Machine-learning estimates, not calculations

| formula | symmetry | system | functional | remark | result |
|---|---|---|---|---|---|
| 2H-AlN | - | defect pair of Mg at the Al position and a N interstitial | ML-HSE06 hybrid DFT | - | binding energy of the complex for Mg_{Al} (q = -1) + N_{i} (q = +1) ⇌ (Mg_{Al}–N_{i}) (q = 0) (positive if bound) 1.02 eV |
| θ-Al2O3 | C2/m | defect pair of C at the O position and Sr at the Al position | ML-estimated HSE06 hybrid DFT | - | binding energy of the complex for C_{O} (q = -1) + Sr_{Al} (q = -1) ⇌ (C_{O}–Sr_{Al}) (q = -2) (positive if bound) -0.73 eV |
| wurtzite GaN | P63mc | Cd on Ga's site next to interstitial Cu | ML-HSE06 hybrid DFT | - | binding energy of the complex for Cd_{Ga} (q = -1) + Cu_{i} (q = +1) ⇌ (Cd_{Ga}–Cu_{i}) (q = 0) (positive if bound) 0.81 eV |
| cubic GaAs | - | defect pair of Sb at the Ga position and Se at the As position | ML-estimated HSE06 hybrid DFT | - | binding energy of the complex for neutral defects (positive if bound) 0.12 eV |
| HfO2 | Pca21 | Nb on Hf's site next to Y on Hf's site | ML-estimated HSE06 hybrid DFT | shallow levels aren't counted | (−1/−2) thermodynamic transition level above the valence band edge 4.7 eV |
| zinc-blende Si0.5Ge0.5 | F-43m | defect pair of Zn at the Ge position and F in an interstitial position, alloy in an ordered configuration | ML-estimated HSE06 hybrid DFT | - | binding energy of the complex for Zn_{Ge} (q = -2) + F_{i} (q = +1) ⇌ (Zn_{Ge}–F_{i}) (q = -1) (positive if bound) 1.08 eV |
| 4H-SiC | P63mc | As on C's site next to Ge on Si's site | estimated HSE06 hybrid DFT | - | binding energy of the complex for n-type limit, EF = Ec (positive if bound) -0.09 eV |
| ordered Hf0.5Zr0.5O2 | Pc | interstitial Ta (Ta_{i}) diffusion, ordered ferroelectric, q=+3 | ML-predicted r2SCAN meta-GGA | - | migration barrier 2.34 eV |
| wurtzite ZnO | P63mc | Ca on Zn's site next to interstitial Zn | ML-predicted HSE06 hybrid DFT | - | binding energy of the complex for neutral defects (positive if bound) 0.46 eV |
| baddeleyite (ZrO2) | - | defect pair of As at the O position and Cu in an interstitial position | ML-HSE06 hybrid DFT | shallow levels aren't counted | (+5/+4) thermodynamic transition level above the valence band edge 1.65 eV |
| MgO | Fm-3m | Ga on Mg's site next to Sb on Mg's site | ML-estimated HSE06 hybrid DFT | - | binding energy of the complex for neutral defects (positive if bound) 1.2 eV |
| α-quartz SiO2 | - | defect pair of Re at the Si position and K in an interstitial position | ML-HSE06 hybrid DFT | - | binding energy of the complex for neutral defects (positive if bound) 2.99 eV |
| sinoite (Si2N2O) | - | defect pair of Te at the N position and vanadium in an interstitial position | surrogate HSE06 hybrid DFT | - | binding energy of the complex for Te_{N} (q = +1) + vanadium_{i} (q = +1) ⇌ (Te_{N}–vanadium_{i}) (q = +2) (positive if bound) -0.22 eV |
| Cd1 Te1 | F-43m | interstitial Hf (Hf_{i}) diffusion, zinc-blende, q=+4 | ML-estimated r2SCAN meta-GGA | - | migration barrier 1.48 eV |
| beta-Ga2O3 | C2/m | defect pair of Ca at the Ga position and P at the Ga position | ML-predicted HSE06 hybrid DFT | shallow levels aren't counted | (+1/−1) thermodynamic transition level above the valence band edge 4.04 eV |
| rutile TiO2 | - | defect pair of I at the O position and Na at the Ti position | estimated HSE06 hybrid DFT | - | binding energy of the complex for neutral defects (positive if bound) 4.13 eV |
| zinc-blende ZnSe | F-43m | defect pair of Ag at the Zn position and C in an interstitial position | ML-predicted HSE06 hybrid DFT | - | binding energy of the complex for neutral defects (positive if bound) 1.16 eV |
| 2H-WSe2 | P63/mmc | defect pair of Ti at the W position and a Se monovacancy | ML-HSE06 hybrid DFT | - | binding energy of the complex for Ti_{W} (q = -2) + V_{Se} (q = 0) ⇌ (Ti_{W}–V_{Se}) (q = -2) (positive if bound) 0.22 eV |
| C | Fd-3m | defect pair of a substitutional Be atom and a substitutional In atom | surrogate HSE06 hybrid DFT | shallow levels aren't counted | (+1/0) thermodynamic transition level above the valence band edge 0.62 eV |
| bixbyite Sc2O3 | - | defect pair of C at the O position and C at the O position | estimated HSE06 hybrid DFT | shallow levels aren't counted | (0/−1) thermodynamic transition level above the valence band edge 4.45 eV |
| tetragonal SrTiO3 | - | defect pair of Nb at the Ti position and P at the Sr position | surrogate HSE06 hybrid DFT | - | binding energy of the complex for neutral defects (positive if bound) 0.45 eV |
| α-quartz GeO2 | - | defect pair of Sr at the Ge position and Li in an interstitial position | ML-estimated HSE06 hybrid DFT | shallow levels aren't counted | (0/−1) thermodynamic transition level above the valence band edge 2.03 eV |
| Be1 O1 | P63mc | interstitial I (I_{i}) diffusion, wurtzite, q=+1 | ML-HSE06 hybrid DFT | - | migration barrier 1.89 eV |
| diamond cubic Si | Fd-3m | defect pair of a substitutional As atom and Co in an interstitial position | ML-predicted HSE06 hybrid DFT | shallow levels aren't counted | (+2/+1) thermodynamic transition level above the valence band edge 0.66 eV |